Estimates for ideal, clean interfaces

Re(10$\bar{1}$0)/CdCN$_2$(01$\bar{1}$2) interface by ML-estimated r2SCAN+rVV10 (remark: this method failed a lab check: work of separation) => work of separation 1.56 J m⁻²
Hf$_2$Ge(211)/K$_2$MgH$_4$(001) interface by ML-estimated r2SCAN+rVV10 (remark: this method failed a lab check: work of separation) => work of separation 0.7 J m⁻²
Pm-3m ScPt3(111) on P63/mmc Nb2AlC(0001) by ML-estimated r2SCAN+rVV10 => work of separation 5.12 J m⁻²
P4/mbm YB4(100) on I4/mcm Ni2B(110) by ML-estimated r2SCAN+rVV10 => work of separation 3.63 J m⁻²
Er(0001)/rhombohedral Al$_2$O$_3$(0001) interface by ML-estimated r2SCAN+rVV10 (remark: this method failed a lab check: work of separation) => work of separation 2.06 J m⁻²
Im-3m W(110) on Pnma SnS(100) by ML-estimated r2SCAN+rVV10 (remark: this method failed a lab check: work of separation) => work of separation 1.9 J m⁻²
I4/mmm La2BiO2(101) on Pm-3m Fe4N(100) by ML-estimated r2SCAN+rVV10 => work of separation 2.08 J m⁻²
LaGa$_2$(0001)/Nb$_3$Te(100) interface by ML-estimated r2SCAN+rVV10 => work of separation 2.9 J m⁻²
NiSb$_2$(110)/BaSb$_2$O$_6$(10$\bar{1}$1) interface by ML-estimated r2SCAN+rVV10 (remark: this method failed a lab check: work of separation) => work of separation 0.88 J m⁻²
CuPd(110) on top of α-cristobalite-type SiO$_2$(101) by ML-estimated r2SCAN+rVV10 (remark: this method failed a lab check: a work of adhesion's change between two substrates) => work of separation 0.35 J m⁻²
Ce(111) on top of ZnO(11$\bar{2}$0) by ML-estimated r2SCAN+rVV10 (remark: this method failed a lab check: a work of adhesion's change between two substrates) => work of separation 2.37 J m⁻²
Co$_2$AlSi$_2$(11$\bar{2}$0)/P(010) interface by ML-estimated r2SCAN+rVV10 (remark: this method failed a lab check: work of separation) => work of separation 1.51 J m⁻²
Ba$_2$TiO$_4$(10$\bar{1}$)/TaRuSb(110) interface by ML-estimated r2SCAN+rVV10 => work of separation 1.72 J m⁻²
Pnma La2TiO5(100) on F-43m CdTe(110) by ML-estimated r2SCAN+rVV10 => work of separation 0.61 J m⁻²
Cr$_3$C$_2$(001)/ThP(100) interface by ML-estimated r2SCAN+rVV10 => work of separation 2.85 J m⁻²
P2/c YTaO4(001) on Fm-3m CaF2(110) by ML-estimated r2SCAN+rVV10 => work of separation 1.04 J m⁻²
Pmn21 AgCu2PS4(010) on P63/mmc LaSeF(0001) by ML-estimated r2SCAN+rVV10 => work of separation 0.48 J m⁻²
Ti$_2$AlC(0001)/Zr$_3$Al$_3$C$_5$(0001) interface by ML-estimated r2SCAN+rVV10 => work of separation 3.45 J m⁻²
SiO$_2$(101) [P4$_1$2$_1$2]/FeSe$_2$(001) interface by ML-estimated r2SCAN+rVV10 => work of separation 1.27 J m⁻²
I4/mmm MoSi2(101) on Fm-3m Rh(110) by ML-estimated r2SCAN+rVV10 => work of separation 5.38 J m⁻²
P4/mmm CoPt(001) on Pbam PbZrO3(001) by ML-estimated r2SCAN+rVV10 (remark: this method failed a lab check: work of separation) => work of separation 1.43 J m⁻²
R-3m MgAl2Se4(0001) on P-3m1 CaCd2As2(0001) by ML-estimated r2SCAN+rVV10 => work of separation 0.28 J m⁻²
CuPd(110) on top of B-terminated ReB$_2$(0001) by ML-estimated r2SCAN+rVV10 (remark: this method has passed no lab check, and failed one on pairs that react) => work of separation 2.99 J m⁻²
Ti$_3$AlC(111)/Ag$_2$BaS$_2$(0001) interface by ML-estimated r2SCAN+rVV10 (remark: this method failed a lab check: work of separation) => work of separation 1.96 J m⁻²
TiRe(100)/cubic TaN(100) interface by ML-estimated r2SCAN+rVV10 => work of separation 7 J m⁻²
hexagonal MoS$_2$(0001)/KLaTe$_2$(11$\bar{2}$0) interface by ML-estimated r2SCAN+rVV10 => work of separation 0.31 J m⁻²
Al(001) on top of KTaO$_3$(110) by ML-estimated r2SCAN+rVV10 (remark: this method failed a lab check: a work of adhesion's change between two substrates) => work of separation 1.12 J m⁻²
K$_3$Sb(0001)/HfS$_2$(0001) interface by ML-estimated r2SCAN+rVV10 => work of separation 0.54 J m⁻²
I4/mcm Nb5Si3(100) on P-1 HfZrO4(001) [baddeleyite (001)] by ML-estimated r2SCAN+rVV10 (remark: this method failed a lab check: work of separation) => work of separation 2.21 J m⁻²
Im-3m W(110) on P21 HfZrO4(001) [ferroelectric hafnia (100)] by ML-estimated r2SCAN+rVV10 (remark: this method failed a lab check: work of separation) => work of separation 2.2 J m⁻²
La$_2$BiO$_2$(101)/Sr$_2$Nb$_5$O$_9$(001) interface by ML-estimated r2SCAN+rVV10 => work of separation 0.97 J m⁻²
Bi$_2$Al$_4$O$_9$(010)/ZrSe$_3$(001) interface by ML-estimated r2SCAN+rVV10 => work of separation 0.19 J m⁻²